Surrogate-model predictions

When a film of orthorhombic V₃B₄(112) on tetragonal Ba₂ZrO₄(001) is calculated with ML-r2SCAN+rVV10 (remark: this method failed a lab check: work of separation), the work of separation W_sep is 1.04 J/m^2.
We ran ML-r2SCAN+rVV10 on Cd(0001)/HfGeO₄(001) (remark: this method failed a lab check: a work of adhesion's change between two substrates) and found that its work of separation W_sep is 0.5 J/m^2.
When a film of tetragonal TaP(101) on tetragonal Ni₃P(100) is calculated with ML-r2SCAN+rVV10, the work of separation W_sep is 3.39 J/m^2.
We ran ML-r2SCAN+rVV10 on Pm-3m MgAu(110) on I4/mcm Zr2Si(001) and found that its work of separation W_sep is 2.61 J/m^2.
When a film of antifluorite Ir₂P(110) on bcc W(110) is calculated with ML-r2SCAN+rVV10, the work of separation W_sep is 5.27 J/m^2.
We ran ML-r2SCAN+rVV10 on a film of rhombohedral AlF₃(112̄0) on orthorhombic Pb₃O₄(100) and found that its work of separation W_sep is 0.94 J/m^2.
When a film of TaN(101̄1) [P6̄2m] on scheelite-type SrZnF₄(001) is calculated with ML-r2SCAN+rVV10 (remark: this method failed a lab check: work of separation), the work of separation W_sep is 1.52 J/m^2.
When a film of L12 ScRh₃(100) on defect chalcopyrite ZnAl₂Te₄(100) is calculated with ML-r2SCAN+rVV10 (remark: this method failed a lab check: work of separation), the work of separation W_sep is 2.46 J/m^2.
When Cmcm Pd3Te2(110) on Fd-3m Si(111) is calculated with ML-r2SCAN+rVV10 (remark: this method failed a lab check: work of separation), the work of separation W_sep is 2.51 J/m^2.
When a film of tetragonal ZrAl₃(101) on hexagonal V₂AlC(0001) is calculated with ML-r2SCAN+rVV10, the work of separation W_sep is 3.75 J/m^2.
When a film of monoclinic InTaO₄(010) on triclinic CaGe₂O₅(010) is calculated with ML-r2SCAN+rVV10, the work of separation W_sep is 1.1 J/m^2.
When a film of cuprite Cu₂O(111) on zircon-type ZrSiO₄(100) is calculated with ML-r2SCAN+rVV10, the work of separation W_sep is 0.98 J/m^2.